Machine-learning estimates, not calculations

| Compound | Method | Remark | Work of separation W_sep [J/m^2] |
|---|---|---|---|
| tetragonal TaTe₄(110)/cubic KBr(100) | ML-estimated r²SCAN+rVV10 | this method failed a lab check: work of separation | 0.17 |
| trigonal SrMg₂Bi₂(10-11)/trigonal SrMg₂Sb₂(10-11) | ML-estimated r²SCAN+rVV10 | - | 1.05 |